Estimates, from a fitted model

Columns: ML-estimated C_44 [GPa]; ML-estimated formation enthalpy [eV/atom]; ML-estimated thermal conductivity [W/(m K)]
Li<sub>1.5</sub>Ag<sub>0.5</sub>S, 22.9 -1.19 2.19
ordered Rb<sub>1.5</sub>Na<sub>0.5</sub>CrO<sub>4</sub>, 13.9 -2.07 1.47
cubic Mg<sub>0.5</sub>Nb<sub>0.5</sub>PbO<sub>3</sub> (space group Pm-3m), 75 -2.23 1.85
InAsS<sub>4</sub>, 19.4 -0.35 2.06
Ti0.66P0.34, 98 -1.12 10.3
Ta<sub>0.95</sub>V<sub>0.05</sub>C<sub>0.94</sub>, 199 -0.73 36.6
Mo3As7, 98 -0.27 7.9
SeO, 11.8 -0.55 3.74
Ho2Se3 (space group R3m), 28.7 -2.08 2.28
F, 1.66 -0.22 2.33
SeF<sub>6</sub>, 2.46 -1.62 1.47
CaMg0.2Nb0.8O3, 69 -3.21 1.90
VZnNi<sub>2</sub>, 118 -0.13 14.8
Al<sub>0.82</sub>Sc<sub>0.18</sub>F<sub>3</sub>, 52 -3.96 7.0
AgErS<sub>2</sub>, 16.4 -1.52 1.10